Values estimated by a neural network for materials that may not exist (not simulated directly)

When Br6CeTl3 in P21/c is calculated with ML-r²SCAN+U, the E_form is -1.49 eV/atom.

We ran ML-r²SCAN with HSE06 band edges on a Ga-for-Cd substitution (Ga_Cd) in Ag4CdS7Si2 in Cc (growth conditions giving the lowest defect formation energy) (remark: further charges may be stable) and found that its defect formation energy at mid-gap is 0.56 eV.

When a film of Ti5Si3 on ZnO (000-1) is calculated with ML-r²SCAN with HSE06 band edges (remark: this method failed a lab check), the n-type barrier height is 0.14 eV.

When Ag7Re in Fm-3m is calculated with ML-r2SCAN meta-GGA, the shear modulus is 36.5 GPa.